Machine-learning estimates, not calculations

We ran ML-estimated HSE06 on one Sr atom in place of a host Hf atom and Re occupying one Hf site on neighbouring sites in monoclinic HfO2 (remark: shallow levels aren't counted) and found that its +3/+1 level relative to the VBM is 0.48 eV. We ran estimated HSE06 on a complex of substitutional B on the Si site and Ag on the Si sublattice at nearest-neighbour separation in diamond cubic Si [Fd-3m] (remark: shallow levels aren't counted) and found that its ε(+1/0) referenced to the valence band edge is 0.08 eV. When the nearest-neighbour pair of the Cl-on-O substitution and Cu at a site normally held by Ti in anatase TiO2 is calculated with ML-estimated HSE06 (remark: shallow levels aren't counted), the ε(+6/+2) above the valence band maximum is 0.95 eV. When Nb on W's site next to Ta on W's site in 2H-WSe2 [P63/mmc] is calculated with ML-estimated HSE06, the stabilization energy of the pair in Nb_W(-1) + Ta_W(-1) + h⁺ → Nb_W–Ta_W(-1) is -0.2 eV. We ran ML-estimated r2SCAN on interstitially diffusing H in the -1 charge state in rhombohedral LaAlO3 and found that its migration barrier is 0.9 eV. When the Zn_Si substitutional defect in the first coordination shell of a single Li interstitial in α-quartz SiO2 is calculated with ML-HSE06, the Fermi-level-dependent binding energy at the valence band's top is 0.1 eV. We ran surrogate r2SCAN on Cu migration by the vacancy mechanism in C [Fd-3m] (diamond-cubic, on C's site, paired with a vacancy of C, charge 0) and found that its migration barrier is 6.87 eV. When a vacancy on the N sublattice in the first coordination shell of Zn substituting for Si in β-Si3N4 is calculated with ML-HSE06 (remark: shallow levels aren't counted), the location of ε(-2/-3) above the valence band edge is 4.87 eV.